These calculated values have been blurred a little, so none is exact

According to approximate HSE06, a Mg_Hf substitution next to a Sn_Hf substitution in monoclinic HfO2 (P21/c) (remark: the host may rearrange around Mg_Hf–Sn_Hf(+1); a lower state of Mg_Hf–Sn_Hf(+1) may be missing) has a location of ε(+1/0) above the valence band edge of -0.16 eV.